Properties predicted by machine learning for materials that may not exist (not first-principles results)

rhombohedral ZnCd2O3(01-12) slab (R-3m), from the bulk band edges; ML-r2SCAN; ionization energy 5.35 eV
InSb (P63mc), (11-20) surface, from the bulk band edges; ML-HSE06; ionization energy 4.77 eV
GaAlAs2 (P212121), (013) surface, from the bulk band edges; ML-HSE06; ionization energy 5.50 eV
monoclinic TbP5 (terbium pentaphosphide) (P21/m), (100)-oriented surface, from the bulk band edges; ML-HSE06 (remark: 4f levels left out); ionization energy 4.88 eV
tetragonal Ba3Sb2TeS8(121) slab (I-4), from the bulk band edges; ML-r²SCAN+rVV10; ionization energy 5.03 eV
Ba2ZrS4 (P21/m), (110) surface, from the bulk band edges; ML-r²SCAN+rVV10; ionization energy 5.25 eV
monoclinic LiNi2TeP3O12(102) slab (Pm), from the bulk band edges; ML-r²SCAN+U; ionization energy 7.37 eV
monoclinic MgSiO3 (magnesium metasilicate) (C2/c), (100)-oriented surface, from the bulk band edges; ML-HSE06; ionization energy 6.99 eV
monoclinic TeSO(001) slab (P21/m), from the bulk band edges; ML-r²SCAN+rVV10; ionization energy 6.14 eV
rhombohedral CsRb3Cl4O12(10-14) slab (R3), from the bulk band edges; ML-HSE06; ionization energy 7.42 eV
tetragonal Ca9SnAs12(510) slab (P42/n), from the bulk band edges; ML-r2SCAN; ionization energy 4.19 eV
GdTaV2O5 (Cmcm), (131) surface, from the bulk band edges; ML-HSE06; ionization energy 3.68 eV
KReO4 (P-1), (001) surface, from the bulk band edges; ML-r2SCAN; ionization energy 7.82 eV
Sr3ScInSb4 (Cm), (110) surface, from the bulk band edges; ML-r²SCAN+rVV10; ionization energy 3.87 eV
orthorhombic Tl2Cu2ZrTe4(010) slab (C222), from the bulk band edges; ML-r²SCAN+rVV10; ionization energy 3.96 eV
TlUCl5 (C2/c), (110) surface, from the bulk band edges; ML-HSE06; ionization energy 7.41 eV